Machine-learning estimates, not calculations

P4/mbm YB4(110) on Pmn21 Cu2ZnSiS4(110) was studied in ML-estimated r²SCAN+rVV10 (remark: this method failed a lab check: work of separation), where its work of interfacial separation equals 1.66 J/m2.
tetragonal BaTiO3 (100) on a tetragonal Ba2ZrS4 (001) substrate was studied in ML-estimated r²SCAN+rVV10, where its work of interfacial separation equals 0.7 J/m2.
tetragonal Ba2CaWO6 (001) on an orthorhombic LaYO3 (100) substrate was studied in ML-estimated r²SCAN+rVV10, where its work of interfacial separation equals 1.28 J/m2.
tetragonal InBi (001) on a cubic Au (110) substrate was studied in ML-estimated r²SCAN+rVV10, where its work of interfacial separation equals 1.21 J/m2.
P4/mmm TaRu(110) on I4/mmm In(001) was studied in ML-estimated r²SCAN+rVV10, where its work of interfacial separation equals 2.72 J/m2.
Within ML-estimated r²SCAN+rVV10, cubic VTc (100) on a cubic YPt3 (111) substrate is found to have a work of interfacial separation of 4.36 J/m2.
Within ML-estimated r²SCAN+rVV10, I4/mmm MoSi2(001) on Cmcm CaPtO3(011) (remark: this method failed a lab check: work of separation) is found to have a work of interfacial separation of 4.22 J/m2.
hexagonal Hf (10-10) on a tetragonal CaMoO4 (001) substrate was studied in ML-estimated r²SCAN+rVV10 (remark: this method failed a lab check: work of separation), where its work of interfacial separation equals 3.31 J/m2.
monoclinic ZrS3 (001) on a cubic CuCl (110) substrate was studied in ML-estimated r²SCAN+rVV10, where its work of interfacial separation equals 0.53 J/m2.
Within ML-estimated r²SCAN+rVV10, I41/amd Sn(100) on Fm-3m Pt(110) is found to have a work of interfacial separation of 3.7 J/m2.
Within ML-estimated r²SCAN+rVV10, Fm-3m Cu(110) on Fm-3m Li3Sb(100) (remark: this method failed a lab check: work of separation) is found to have a work of interfacial separation of 1.67 J/m2.
Within ML-estimated r²SCAN+rVV10, Pm-3m RuAl(100) on P63/mmc LiNbO2(0001) (remark: this method failed a lab check: work of separation) is found to have a work of interfacial separation of 1.4 J/m2.
cubic TmAu (100) on an orthorhombic LiC (011) substrate was studied in ML-estimated r²SCAN+rVV10 (remark: this method failed a lab check: work of separation), where its work of interfacial separation equals 1.34 J/m2.
Within ML-estimated r²SCAN+rVV10, Al (001) on a HfN (110) substrate (remark: this method has passed no lab check, and failed one on pairs that react) is found to have a work of separation (WoS) of 3.03 J/m2.
Pnma SrIn2O4(001) on P-421m BaS3(001) was studied in ML-estimated r²SCAN+rVV10, where its work of interfacial separation equals 0.87 J/m2.
hexagonal NbSe2 (0001) on a tetragonal Ba2ZnN2 (101) substrate was studied in ML-estimated r²SCAN+rVV10 (remark: this method failed a lab check: work of separation), where its work of interfacial separation equals 0.78 J/m2.
cubic BAs (111)B on a hexagonal InGaO3 (0001) substrate was studied in ML-estimated r²SCAN+rVV10, where its work of interfacial separation equals 3.14 J/m2.
Pnma FeB(110) on Pm-3m ThRh3(100) was studied in ML-estimated r²SCAN+rVV10, where its work of interfacial separation equals 4.72 J/m2.
Within ML-estimated r²SCAN+rVV10, tetragonal CoSn2 (110) on a hexagonal ZrNi3 (10-10) substrate is found to have a work of interfacial separation of 3.33 J/m2.
Within ML-estimated r²SCAN+rVV10, Fm-3m PtIn2(111) on Fm-3m Co2MnSi(110) is found to have a work of interfacial separation of 2.23 J/m2.
monoclinic CuAl (11-2) on a cubic RbI (100) substrate was studied in ML-estimated r²SCAN+rVV10 (remark: this method failed a lab check: work of separation), where its work of interfacial separation equals 0.43 J/m2.
tetragonal TlSe (211) on a tetragonal Ba2CaWO6 (001) substrate was studied in ML-estimated r²SCAN+rVV10, where its work of interfacial separation equals 0.65 J/m2.
Within ML-estimated r²SCAN+rVV10, cubic PrB6 (111) on a tetragonal KAgO (101) substrate (remark: this method failed a lab check: work of separation) is found to have a work of interfacial separation of 0.62 J/m2.
tetragonal Nb5Se4 (100) on a hexagonal Ti (10-11) substrate was studied in ML-estimated r²SCAN+rVV10, where its work of interfacial separation equals 2.14 J/m2.